# ML estimates for materials that may not exist

[ML-r2SCAN] AlGa2Pt4Ba in R-3m (remark: probably metallic, and in good metals electrons carry most of the heat): κ_L,min = 0.56 W/mK